Surrogate-model predictions for known or invented materials (not calculations):

ML-r2SCAN+rVV10 and r2SCAN run on Sc4Er3Na3Te12 (P21, no. 4) finished: square of the largest thickness-shear coupling factor k = 0.6 %
ML-r2SCAN+U+rVV10 and HSE06 run on AsO2H (R3m, no. 160) finished: square of the largest thickness-shear coupling factor k = 14.7 %
ML-r2SCAN and HSE06 run on LiSmMo2O8 (I-4) finished: square of the largest thickness-shear coupling factor k = 1.8 %
ML-r2SCAN+rVV10 and r2SCAN run on Mg4Sb2Te (I-42d, no. 122) finished: square of the largest thickness-shear coupling factor k = 0.7 %
ML-r²SCAN run on ZrBi2CaO6 (R3, no. 146) finished: square of the largest thickness-shear coupling factor k = 64.2 %
ML-PBEsol+U run on Mn5Mg3Eu2P2O14 (I41md, no. 109) finished: square of the largest thickness-shear coupling factor k = 1.5 %
ML-r²SCAN run on Cu4InAl2BSe8 (C2, no. 5) finished: square of the largest thickness-shear coupling factor k = 0.2 %
ML-r²SCAN run on Y3WO9Ga (P63, no. 173) finished: square of the largest thickness-shear coupling factor k = 2.7 %
ML-r2SCAN+rVV10 and r2SCAN run on HfAg2K2S4 (Fdd2, no. 43) finished: square of the largest thickness-shear coupling factor k = 4.1 %
ML-r²SCAN run on CaBi2CeO6 (R3) finished: square of the largest thickness-shear coupling factor k = 55.9 %
ML-r2SCAN and HSE06 run on Cu2VO7P (Cm, no. 8) finished: square of the largest thickness-shear coupling factor k = 7.0 %
ML-r²SCAN run on Li4In3Ge3O12Cl (P-43n) finished: square of the largest thickness-shear coupling factor k = 2.8 %
ML-r²SCAN run on GaCaON (Pca21, no. 29) finished: square of the largest thickness-shear coupling factor k = 12.1 %
ML-r²SCAN run on Ba2Nb3Ge2N9 (Cc) finished: square of the largest thickness-shear coupling factor k = 8.8 %
ML-r²SCAN run on AgBr (P63mc, no. 186) finished: square of the largest thickness-shear coupling factor k = 16.2 %
ML-r²SCAN run on In2BaSiO6 (P1, no. 1) finished: square of the largest thickness-shear coupling factor k = 6.6 %